Surrogate-model predictions

| compound | symmetry | case | method | result |
|---|---|---|---|---|
| orthorhombic hafnium oxide (HfO$_2$) | Pca2$_1$ | complex of a P-for-O substitution and interstitial O | ML-estimated HSE06 | binding energy (P$_\text{O}^{3+}$ + O$_\text{i}^{0}$ → (P$_\text{O}$–O$_\text{i}$)$^{3+}$, positive = bound) 4.33 eV |
| α-Al2O3 | R-3c | Li on Al's site next to Sn on Al's site | ML-predicted HSE06 | binding energy (Li$_\text{Al}^{2-}$ + Sn$_\text{Al}^{1+}$ → (Li$_\text{Al}$–Sn$_\text{Al}$)$^{1-}$, positive = bound) 1.2 eV |
| monoclinic ordered Hf$_{0.5}$Zr$_{0.5}$O$_2$ | Pc | complex of a Fe-for-Hf substitution and a H interstitial, an ordered alloy | estimated HSE06 | binding energy (Fe$_\text{Hf}^{4-}$ + H$_\text{i}^{1-}$ → (Fe$_\text{Hf}$–H$_\text{i}$)$^{5-}$, positive = bound) -0.03 eV |
| 4H-SiC | P63mc | Ga on Si's site next to interstitial Na | ML-HSE06 | binding energy (Fermi level at the valence band maximum, positive = bound) 0.44 eV |
| gallium arsenide (GaAs) | - | complex of a N-for-As substitution and a F interstitial | ML-estimated HSE06 | binding energy (neutral defects, positive = bound) 0.49 eV |
| zinc-blende Si$_{0.5}$Ge$_{0.5}$ | - | complex of an In-for-Si substitution and an O-for-Ge substitution, an ordered alloy | ML-estimated HSE06 | binding energy (Fermi level at the conduction band minimum, positive = bound) 1.07 eV |
| wurtzite BeO | P63mc | interstitial Co next to interstitial Na | estimated HSE06 | binding energy (Co$_\text{i}^{1-}$ + Na$_\text{i}^{1+}$ → (Co$_\text{i}$–Na$_\text{i}$)$^{0}$, positive = bound) 1.52 eV |
| gallium nitride (GaN) | - | complex of a Ga-site vacancy and interstitial N | ML-HSE06 | binding energy (V$_\text{Ga}^{1-}$ + N$_\text{i}^{1+}$ → (V$_\text{Ga}$–N$_\text{i}$)$^{0}$, positive = bound) 4.23 eV |
| α-quartz germanium dioxide | P3$_1$21 | complex of a Cd-for-Ge substitution and a Si-for-Ge substitution | estimated HSE06 | binding energy (Cd$_\text{Ge}^{1+}$ + Si$_\text{Ge}^{0}$ → (Cd$_\text{Ge}$–Si$_\text{Ge}$)$^{1+}$, positive = bound) 0.49 eV |
| CuAu-type In$_{0.5}$Ga$_{0.5}$As | - | complex of an Al-for-In substitution and a Na interstitial, an ordered alloy | ML-estimated HSE06 | binding energy (Fermi level at the valence band maximum, positive = bound) -0.09 eV |
| C | Fd-3m | interstitial Co next to interstitial Na | ML-estimated HSE06 | binding energy (Co$_\text{i}^{1-}$ + Na$_\text{i}^{1+}$ + e⁻ → (Co$_\text{i}$–Na$_\text{i}$)$^{1-}$, positive = bound) 2.13 eV |
| zinc-blende GaP | F-43m | Ge on Ga's site next to Y on Ga's site | ML-predicted HSE06 | binding energy (Fermi level in the middle of the gap, positive = bound) 0.06 eV |
| monoclinic IGZO (InGaZnO$_4$) | P2/m | complex of an Al-for-Ga substitution and a Mg-for-Ga substitution, an ordered alloy | surrogate HSE06 | binding energy (Al$_\text{Ga}^{0}$ + Mg$_\text{Ga}^{1-}$ → (Al$_\text{Ga}$–Mg$_\text{Ga}$)$^{1-}$, positive = bound) 0.04 eV |
| zinc-blende InP | F-43m | Li on In's site next to Y on In's site | surrogate HSE06 | binding energy (Fermi level in the middle of the gap, positive = bound) 0.04 eV |
| cubic boron nitride (BN) | F$\bar{4}$3m | complex of a Br-for-N substitution and interstitial B | ML-estimated HSE06 | binding energy (Fermi level at the valence band maximum, positive = bound) -1.89 eV |
| bixbyite indium oxide | - | complex of an In-site vacancy and a C interstitial | ML-estimated HSE06 | binding energy (V$_\text{In}^{0}$ + C$_\text{i}^{3+}$ → (V$_\text{In}$–C$_\text{i}$)$^{3+}$, positive = bound) 4.6 eV |
| β-silicon nitride | - | complex of an Y-for-Si substitution and an O interstitial | ML-predicted HSE06 | binding energy (Y$_\text{Si}^{1-}$ + O$_\text{i}^{0}$ → (Y$_\text{Si}$–O$_\text{i}$)$^{1-}$, positive = bound) 1.01 eV |
| magnesium oxide (MgO) | - | complex of a Ge-for-Mg substitution and a Sb-for-Mg substitution | ML-predicted HSE06 | binding energy (Ge$_\text{Mg}^{0}$ + Sb$_\text{Mg}^{1+}$ → (Ge$_\text{Mg}$–Sb$_\text{Mg}$)$^{1+}$, positive = bound) 0.51 eV |
| monoclinic gallium oxide | - | complex of a Sr-for-Ga substitution and a Zn-for-Ga substitution | ML-HSE06 | binding energy (Sr$_\text{Ga}^{0}$ + Zn$_\text{Ga}^{1+}$ → (Sr$_\text{Ga}$–Zn$_\text{Ga}$)$^{1+}$, positive = bound) 0.56 eV |
| sinoite (disilicon dinitride oxide) | - | complex of a P-for-O substitution and a Ti-for-Si substitution | ML-estimated HSE06 | binding energy (P$_\text{O}^{1-}$ + Ti$_\text{Si}^{2-}$ → (P$_\text{O}$–Ti$_\text{Si}$)$^{3-}$, positive = bound) -0.84 eV |
| diamond cubic Si | Fd-3m | Zn on Si's site next to interstitial vanadium (V, which isn't a vacancy) | ML-HSE06 | binding energy (Zn$_\text{Si}^{1-}$ + vanadium$_\text{i}^{1+}$ → (Zn$_\text{Si}$–vanadium$_\text{i}$)$^{0}$, positive = bound) 1.96 eV |
| m-zirconia | - | complex of a Mg-for-Zr substitution and a Nb-for-Zr substitution | surrogate HSE06 | binding energy (neutral defects, positive = bound) 2.46 eV |
| alpha-SnO | P4/nmm | Al on Sn's site next to P on O's site | ML-predicted HSE06 | binding energy (Al$_\text{Sn}^{1+}$ + P$_\text{O}^{1-}$ + h⁺ → (Al$_\text{Sn}$–P$_\text{O}$)$^{1+}$, positive = bound) 0.74 eV |
| wurtzite AlN | P63mc | As on N's site next to Ca on Al's site | surrogate HSE06 | binding energy (As$_\text{N}^{0}$ + Ca$_\text{Al}^{1-}$ → (As$_\text{N}$–Ca$_\text{Al}$)$^{1-}$, positive = bound) -0.27 eV |
| 2H-WS2 | P63/mmc | Cu on W's site next to Mo on W's site | ML-estimated HSE06 | binding energy (Cu$_\text{W}^{2-}$ + Mo$_\text{W}^{0}$ → (Cu$_\text{W}$–Mo$_\text{W}$)$^{2-}$, positive = bound) -0.01 eV |
| low quartz (silica) | - | complex of an Al-for-Si substitution and an I-for-O substitution | surrogate HSE06 | binding energy (neutral defects, positive = bound) 6.49 eV |
| cuprite (cuprous oxide) | - | complex of a Be-for-Cu substitution and a Mg-for-Cu substitution | surrogate HSE06 | binding energy (Be$_\text{Cu}^{0}$ + Mg$_\text{Cu}^{0}$ → (Be$_\text{Cu}$–Mg$_\text{Cu}$)$^{0}$, positive = bound) 0.7 eV |
| wurtzite ZnO | P63mc | Li on Zn's site next to interstitial F | ML-HSE06 | binding energy (Li$_\text{Zn}^{1-}$ + F$_\text{i}^{0}$ → (Li$_\text{Zn}$–F$_\text{i}$)$^{1-}$, positive = bound) 0.68 eV |
| A-lanthanum oxide | - | complex of a F-for-O substitution and an I-for-O substitution | ML-HSE06 | binding energy (F$_\text{O}^{1+}$ + I$_\text{O}^{7+}$ → (F$_\text{O}$–I$_\text{O}$)$^{8+}$, positive = bound) -0.59 eV |
| aluminum arsenide (AlAs) | - | complex of a Hf-for-Al substitution and an Al-site vacancy | surrogate HSE06 | binding energy (Hf$_\text{Al}^{1+}$ + V$_\text{Al}^{0}$ → (Hf$_\text{Al}$–V$_\text{Al}$)$^{1+}$, positive = bound) 0.31 eV |
| zircon (ZrSiO$_4$) | - | complex of a Cl-for-O substitution and a H interstitial | ML-estimated HSE06 | binding energy (neutral defects, positive = bound) 3.2 eV |
| zinc-blende ZnS | - | complex of a Ni interstitial and a vanadium interstitial | ML-predicted HSE06 | binding energy (Fermi level in the middle of the gap, positive = bound) 0.4 eV |